* Mg0.0625Cd0.125Zn0.8125O/AlxGa1−xN (x = 0.5) heterojunction grown on GaN(0001): ML-HSE06+SOC (remark: this method failed a lab check) valence band discontinuity ΔE_v (positive if higher in Mg0.0625Cd0.125Zn0.8125O) 0.43 eV
* V3Pd on InAlP2(001): ML-r²SCAN with HSE06 band edges (remark: this method failed a lab check) Schottky barrier height for electrons 1.05 eV
* CsEuSiS4 [P212121]: ML-r²SCAN+rVV10 bulk modulus B 25.1 GPa
* trigonal Co2N [P-31m, #162]: ML-DFT-PBEsol ρ(300 K) 62 μΩ-cm